Estimated by a model fitted to DFT

Calculations on the TiSi<sub>2</sub> (010) (Cmcm)/CaZrO<sub>3</sub> (010) interface with estimated r2SCAN+rVV10 (remark: this method failed a lab check: work of separation) yield a work of interfacial separation of 1.62 J/m^2.

With estimated r2SCAN+rVV10, we obtain for the Ru (10-10)/NbB (010) interface a work of interfacial separation of 5.66 J/m^2.

With estimated r2SCAN+rVV10, we obtain for P21/c Ag2SiS3(10-1) on P21212 As2SO6(001) a work of interfacial separation of 0.18 J/m^2.

Calculations on the TaN (10-10) (P-6m2)/Rh (110) interface with estimated r2SCAN+rVV10 yield a work of interfacial separation of 2.8 J/m^2.